A fitted model's guesses for possibly hypothetical materials (not simulated directly).

When the β-Al₀.₇₅In₀.₅Ga₀.₇₅O₃/β-Al₁.₅In₀.₂₅Ga₀.₂₅O₃ heterojunction (substrate: β-Ga₂O₃(001)) is calculated with an ML model of a dielectric-dependent hybrid + SOC (remark: this method failed a lab check), the VBO (β-Al₀.₇₅In₀.₅Ga₀.₇₅O₃ − β-Al₁.₅In₀.₂₅Ga₀.₂₅O₃) is 0.41 eV.

When the YGa₀.₂₅Sc₀.₇₅O₃/SrHfO₃ heterojunction (substrate: SrTiO₃(001)) is calculated with an ML model of a dielectric-dependent hybrid + SOC (remark: this method failed a lab check), the VBO (YGa₀.₂₅Sc₀.₇₅O₃ − SrHfO₃) is 0.46 eV.

We ran an ML model of a dielectric-dependent hybrid + SOC on β-Ga2O3/β-Al0.5In0.5GaO3 on β-AlGaO3(010) (remark: this method failed a lab check) and found that its VBO (β-Ga₂O₃ − β-Al₀.₅In₀.₅GaO₃) is -0.29 eV.

When the La₀.₅Bi₀.₅LuO₃/AgNbO₃ heterojunction (substrate: YInO₃(001)) is calculated with an ML model of a dielectric-dependent hybrid + SOC (remark: this method failed a lab check), the VBO (La₀.₅Bi₀.₅LuO₃ − AgNbO₃) is 0.15 eV.

We ran an ML model of a dielectric-dependent hybrid + SOC on the β-In₀.₅Ga₁.₅O₃/β-Al₀.₇₅In₀.₅Ga₀.₇₅O₃ heterojunction (substrate: β-Ga₂O₃(001)) (remark: this method failed a lab check) and found that its VBO (β-In₀.₅Ga₁.₅O₃ − β-Al₀.₇₅In₀.₅Ga₀.₇₅O₃) is 0.03 eV.

We ran an ML model of a dielectric-dependent hybrid + SOC on the BaTiO₃/Ba₀.₅Sr₀.₅TiO₃ heterojunction (substrate: CaTiO₃(001)) (remark: this method failed a lab check) and found that its VBO (BaTiO₃ − Ba₀.₅Sr₀.₅TiO₃) is 0.08 eV.

We ran an ML model of a dielectric-dependent hybrid + SOC on the K₀.₅Na₀.₅NbO₃/KTa₀.₅Nb₀.₅O₃ heterojunction (substrate: LaInO₃(001)) (remark: this method failed a lab check) and found that its VBO (K₀.₅Na₀.₅NbO₃ − KTa₀.₅Nb₀.₅O₃) is 0.13 eV.

When the CaSnO₃/K₀.₅Ag₀.₅Ta₀.₂₅Nb₀.₇₅O₃ heterojunction (substrate: K₀.₅Ag₀.₅Ta₀.₅Nb₀.₅O₃(001)) is calculated with an ML model of a dielectric-dependent hybrid + SOC (remark: this method failed a lab check), the VBO (CaSnO₃ − K₀.₅Ag₀.₅Ta₀.₂₅Nb₀.₇₅O₃) is -1.06 eV.

When the La₀.₅Y₀.₅Al₀.₅Sc₀.₅O₃/La₀.₅Bi₀.₅Al₀.₂₅Sc₀.₇₅O₃ heterojunction (substrate: La₀.₅Y₀.₅ScO₃(001)) is calculated with an ML model of a dielectric-dependent hybrid + SOC (remark: this method failed a lab check), the VBO (La₀.₅Y₀.₅Al₀.₅Sc₀.₅O₃ − La₀.₅Bi₀.₅Al₀.₂₅Sc₀.₇₅O₃) is -0.82 eV.

When β-AlIn0.5Ga0.5O3/β-Al1.5In0.25Ga0.25O3 on β-Al1.5Ga0.5O3(−201) is calculated with an ML model of a dielectric-dependent hybrid + SOC (remark: this method failed a lab check), the VBO (β-AlIn₀.₅Ga₀.₅O₃ − β-Al₁.₅In₀.₂₅Ga₀.₂₅O₃) is 0.45 eV.

When the NaTaO₃/Ba₀.₅Sr₀.₅TiO₃ heterojunction (substrate: K₀.₅Na₀.₅Ta₀.₅Nb₀.₅O₃(001)) is calculated with an ML model of a dielectric-dependent hybrid + SOC (remark: this method failed a lab check), the VBO (NaTaO₃ − Ba₀.₅Sr₀.₅TiO₃) is -0.51 eV.

We ran an ML model of a dielectric-dependent hybrid + SOC on β-Ga2O3/β-Al1.25Ga0.75O3 on β-Al1.5In0.25Ga0.25O3(010) (remark: this method failed a lab check) and found that its VBO (β-Ga₂O₃ − β-Al₁.₂₅Ga₀.₇₅O₃) is 0.08 eV.

We ran an ML model of a dielectric-dependent hybrid + SOC on the SrZr₀.₇₅Sn₀.₂₅O₃/KTaO₃ heterojunction (substrate: BaTiO₃(001)) (remark: this method failed a lab check) and found that its VBO (SrZr₀.₇₅Sn₀.₂₅O₃ − KTaO₃) is -0.33 eV.

We ran an ML model of a dielectric-dependent hybrid + SOC on the BaSn₀.₂₅Ti₀.₇₅O₃/BaHf₀.₅Sn₀.₅O₃ heterojunction (substrate: AgTaO₃(001)) (remark: this method failed a lab check) and found that its VBO (BaSn₀.₂₅Ti₀.₇₅O₃ − BaHf₀.₅Sn₀.₅O₃) is 0.48 eV.

We ran an ML model of a dielectric-dependent hybrid + SOC on the PbZr₀.₅Ti₀.₅O₃/Ba₀.₅Pb₀.₅SnO₃ heterojunction (substrate: CaSnO₃(001)) (remark: this method failed a lab check) and found that its VBO (PbZr₀.₅Ti₀.₅O₃ − Ba₀.₅Pb₀.₅SnO₃) is 0.95 eV.

We ran an ML model of a dielectric-dependent hybrid + SOC on the La₀.₅Bi₀.₅Al₀.₂₅Sc₀.₇₅O₃/SrZr₀.₇₅Sn₀.₂₅O₃ heterojunction (substrate: PrScO₃(001)) (remark: this method failed a lab check) and found that its VBO (La₀.₅Bi₀.₅Al₀.₂₅Sc₀.₇₅O₃ − SrZr₀.₇₅Sn₀.₂₅O₃) is 1.27 eV.

When the SrTiO₃/BaHf₀.₅Ti₀.₅O₃ heterojunction (substrate: PbTiO₃(001)) is calculated with an ML model of a dielectric-dependent hybrid + SOC (remark: this method failed a lab check), the VBO (SrTiO₃ − BaHf₀.₅Ti₀.₅O₃) is 0.40 eV.

When the PbTiO₃/LaAl₀.₂₅Sc₀.₇₅O₃ heterojunction (substrate: SrSnO₃(001)) is calculated with an ML model of a dielectric-dependent hybrid + SOC (remark: this method failed a lab check), the VBO (PbTiO₃ − LaAl₀.₂₅Sc₀.₇₅O₃) is 1.10 eV.

We ran an ML model of a dielectric-dependent hybrid + SOC on the β-In₀.₂₅Ga₁.₇₅O₃/β-Al₀.₇₅In₀.₅Ga₀.₇₅O₃ heterojunction (substrate: β-Al₁.₂₅In₀.₅Ga₀.₂₅O₃(2̄01)) (remark: this method failed a lab check) and found that its VBO (β-In₀.₂₅Ga₁.₇₅O₃ − β-Al₀.₇₅In₀.₅Ga₀.₇₅O₃) is -0.15 eV.

When the KTaO₃/CaZr₀.₇₅Ti₀.₂₅O₃ heterojunction (substrate: SrTiO₃(001)) is calculated with an ML model of a dielectric-dependent hybrid + SOC (remark: this method failed a lab check), the VBO (KTaO₃ − CaZr₀.₇₅Ti₀.₂₅O₃) is 0.04 eV.

We ran an ML model of a dielectric-dependent hybrid + SOC on SrTiO3/KTa0.5Sb0.5O3 on YInO3(001) (remark: this method failed a lab check) and found that its VBO (SrTiO₃ − KTa₀.₅Sb₀.₅O₃) is 0.75 eV.

We ran an ML model of a dielectric-dependent hybrid + SOC on the Ba₀.₅Sr₀.₅HfO₃/Ba₀.₅Pb₀.₅ZrO₃ heterojunction (substrate: Ba₀.₅Sr₀.₅Zr₀.₇₅Sn₀.₂₅O₃(001)) (remark: this method failed a lab check) and found that its VBO (Ba₀.₅Sr₀.₅HfO₃ − Ba₀.₅Pb₀.₅ZrO₃) is -0.89 eV.

When LaScO3/SrZr0.25Sn0.75O3 on LaInO3(001) is calculated with an ML model of a dielectric-dependent hybrid + SOC (remark: this method failed a lab check), the VBO (LaScO₃ − SrZr₀.₂₅Sn₀.₇₅O₃) is 0.54 eV.

We ran an ML model of a dielectric-dependent hybrid + SOC on BaTiO3/PbSnO3 on PbZr0.75Ti0.25O3(001) (remark: this method failed a lab check) and found that its VBO (BaTiO₃ − PbSnO₃) is -0.15 eV.